Estimated by a model fitted to DFT

Q: What does surrogate HSE06 give for I on O's site next to Ta on Hf's site in HfO2 (Pca21)?
A: The energy released by the reaction I_O(+1) + Ta_Hf(-1) → I_O–Ta_Hf(0) is 1.04 eV.